Estimates, from a fitted model

Columns: ML-estimated bandgap [electron-volts]; ML-estimated melting point [K]
Cd0.54Zn0.46Se is 2.06, 1456
P63/mmc F2 is 6.33, 76.5
Rb2BeGeO4 is 5.41, 1561
AgBiP2S5.9Se0.1 is 1.65, 900
K2CdBr1.93Cl2.07 is 4.46, 776
SbCl is 1.53, 497
CaTaP0.2N0.8O2 is 2.03, 2014
NdDy0.03Er2.97S6 is 2.28, 1891
Tl6Zn(SeO5)2 is 3.03, 844
AlSBr is 4.55, 849
ZnS0.95Te0.05 is 3.39, 1819
MgGeAsP is 1.85, 1154
CuAl0.51Ga0.49Te2 is 1.57, 1158
Ba4Sb3Se8Cl is 1.48, 1189
Si0.3Ge0.7O2 is 5.87, 1394
AgSb(PS3)2 is 1.99, 801